Surrogate-model predictions

Task: estimate the ML-HSE06 result for substitutional oxygen on the germanium sublattice paired with an extra, interstitial lithium atom in diamond-cubic Ge in Fd-3m.
Answer: binding energy (positive if they attract) (Fermi level at mid-gap) 0.83 eV

Q: What does ML-predicted HSE06 give for Mg on Si's site next to interstitial F in 4H-SiC in P63mc?
A: The neutral complex dissociation energy is 3.21 eV.

Task: estimate the surrogate HSE06 result for an interstitial Na atom paired with substitutional Sr on the Si site at nearest-neighbour distance in α-quartz SiO2 in P3221.
Answer: binding energy (positive if they attract) (Sr_Si(-1) + Na_i(+1) → Sr_Si–Na_i(0)) 1.89 eV

Task: estimate the ML-DFT-HSE06 result for a H interstitial paired with a vanadium interstitial in hexagonal boron nitride.
Answer: binding energy (positive if they attract) (H_i(-1) + vanadium_i(+1) → H_i–vanadium_i(0)) 2.42 eV

Task: estimate the surrogate HSE06 result for the Sr_Hf-Sr_Zr complex in HfZrO4 in Pc (an ordered alloy).
Answer: binding energy (positive if they attract) (Fermi level at the host's own trapped hole's level) 0.13 eV

Q: What does ML-HSE06 give for Ta on the In sublattice as a nearest neighbour of Al on the Ga sublattice in InGaZnO4 in P2/m (an ordered alloy)?
A: The equilibrium binding energy at the conduction band's bottom is 0.04 eV.

Task: estimate the ML-predicted HSE06 result for the nearest-neighbour pair of Fe on the Zn sublattice and substitutional Hf on the Zn site in cubic ZnSe.
Answer: association energy for Fe_Zn(0) + Hf_Zn(+2) → Fe_Zn–Hf_Zn(+2) 0.19 eV

Q: What does surrogate HSE06 give for Si on N's site next to a vacancy of Si in sinoite (Si2N2O)?
A: The energy gain upon Si_N(-1) + v_Si(-2) → Si_N–v_Si(-3) is 3 eV.

Q: What does estimated HSE06 give for a Na atom occupying a La site beside Fe on the Al site in rhombohedral LaAlO3 in R-3c?
A: The binding energy of the complex formed via Fe_Al(0) + Na_La(-2) → Fe_Al–Na_La(-2) is 0.13 eV.

Q: What does estimated HSE06 give for the first-neighbour pair formed by one Sb atom in place of a host Ge atom and the Mn interstitial in rutile GeO2?
A: The binding energy when E_F lies at the conduction band's bottom is 0.11 eV.

Task: estimate the ML-estimated HSE06 result for an interstitial Cl atom paired with the Na interstitial at nearest-neighbour distance in diamond cubic Si.
Answer: fixed-charge binding energy (q = 0) 0.6 eV

Task: estimate the ML-estimated HSE06 result for Mn on Zn's site next to interstitial Be in sphalerite (ZnS).
Answer: energy released by the reaction Mn_Zn(0) + Be_i(+2) → Mn_Zn–Be_i(+2) 0.3 eV

Task: estimate the estimated HSE06 result for substitutional Lu on the Hf site adjacent to an extra Na atom between lattice sites in hafnon (HfSiO4).
Answer: Fermi-level-dependent binding energy at the conduction band's bottom -0.27 eV

Q: What does ML-estimated HSE06 give for an extra N atom between lattice sites directly beside a single Be atom replacing Ga in wurtzite GaN?
A: The binding energy (positive if they attract) (Be_Ga(0) + N_i(+1) → Be_Ga–N_i(+1)) is 2.21 eV.

Task: estimate the ML-predicted HSE06 result for the 1NN complex of Sn on the Ti sublattice with As occupying one O site in antiferrodistortive SrTiO3.
Answer: binding energy (positive if they attract) (Fermi level at the host's own trapped hole's level) 0.03 eV

Q: What does ML-estimated HSE06 give for As substituting for Ge and an extra Li atom between lattice sites on neighbouring sites in SiGe, ordered as zinc blende (the real alloy is random)?
A: The stabilization energy of the pair in As_Ge(+1) + Li_i(+1) + 2 e⁻ → As_Ge–Li_i(0) is 0.16 eV.

Q: What does ML-predicted HSE06 give for a single Be atom replacing Zr immediately neighbouring interstitial Cl in monoclinic ZrO2?
A: The binding energy (positive if they attract) (Be_Zr(-2) + Cl_i(+1) → Be_Zr–Cl_i(-1)) is 1.82 eV.

Q: What does estimated HSE06 give for one Si atom in place of a host Al atom as a nearest neighbour of substitutional In on the Al site in θ-Al2O3?
A: The binding energy (positive if they attract) (In_Al(0) + Si_Al(-1) → In_Al–Si_Al(-1)) is 0.53 eV.

Task: estimate the ML-estimated HSE06 result for the nearest-neighbour pair of P occupying one Hf site and S occupying one O site in monoclinic HfO2.
Answer: binding energy of the complex formed via P_Hf(+1) + S_O(+2) → P_Hf–S_O(+3) 1.39 eV

Q: What does surrogate HSE06 give for the Li_Be-V_O complex in wurtzite BeO?
A: The charge-conserving binding energy for Li_Be(-1) + v_O(+1) → Li_Be–v_O(0) is 1.62 eV.

Task: estimate the ML-HSE06 result for a complex of an extra, interstitial C atom and a Ni interstitial in anatase (TiO2).
Answer: binding energy of the +2 complex 0.4 eV

Q: What does ML-estimated HSE06 give for the nearest-neighbour configuration of one C atom in place of a host O atom and the Ni interstitial in bixbyite In2O3?
A: The complex binding energy, C_O(+5) + Ni_i(+2) → C_O–Ni_i(+7) is -2.69 eV.

Task: estimate the ML-HSE06 result for a complex of a single Ta atom replacing Ga and one In atom in place of a host Ga atom at nearest-neighbour separation in zinc-blende GaAs in F-43m.
Answer: binding energy evaluated at the conduction band's bottom 0.06 eV

Q: What does ML-predicted HSE06 give for Nb on Zr's site next to interstitial vanadium (V, which isn't a vacancy) in ZrSiO4 in I41/amd?
A: The binding energy Eb ((Nb(Zr)-vanadiumᵢ)⁴⁺ from Nb(Zr)⁺ + vanadiumᵢ³⁺, positive means attraction) is -0.89 eV.